Output of a DFT surrogate for possibly hypothetical materials

Cu2Si8Pt3Au3Se8 in P4/mmm by ML-r²SCAN → predicted E_gap 0.00 eV
Ba5Ta4O15(0001) (P-3m1) deposited on LuVO4(110) (I41/amd) by ML-r2SCAN+rVV10 with HSE06 band edges → hole barrier from Ba5Ta4O15 into LuVO4 1.44 eV
intermetallic CoPd11Tl12 in Fmmm by ML-r²SCAN → incompressibility 90 GPa
MnInAlSe4 in I-4 by ML-r2SCAN+rVV10 (remark: without LO-TO splitting) → top zone-centre optical mode 361 cm⁻¹